Surrogate-model predictions

| formula | case | method | remark | result |
|---|---|---|---|---|
| α-Al2O3 | Re atom occupying an Al site paired with a H_i interstitial | estimated HSE06 | shallow levels aren't counted | +3/+2 charge-state transition energy above the VBM 2.48 eV |
| 4H-SiC | B on C's site next to Na on C's site | ML-predicted HSE06 | - | energy lowering upon pairing, B_C(-1) + Na_C(+2) → B_C–Na_C(+1) 1.46 eV |
| monoclinic HfO2 | nearest-neighbour pair of one Sc atom in place of a host Hf atom and one Si atom in place of a host O atom | ML-HSE06 | - | pair binding energy at total charge +3 1.67 eV |
| α-GaN | Cu_i defect and one Nb atom in place of a host Ga atom side by side | ML-estimated HSE06 | - | pair binding energy (Nb_Ga(0) + Cu_i(+1) → Nb_Ga–Cu_i(+1)) 0.71 eV |
| silicon | silicon-vacancy-assisted migration of silicon-site vanadium, net charge 0 | ML-predicted r2SCAN | - | migration barrier 1.67 eV |
| monoclinic ZrO2 | complex of Ga in place of one Zr atom and a Mn interstitial | ML-predicted HSE06 | shallow levels aren't counted | transition level above valence band (+1/0) 2.94 eV |
| 2H-AlN | first-neighbour pair formed by the Sc-on-Al substitution and Ca substituting for Al | estimated HSE06 | - | binding energy (attraction positive) for Ca_Al(0) + Sc_Al(0) → Ca_Al–Sc_Al(0) 0.01 eV |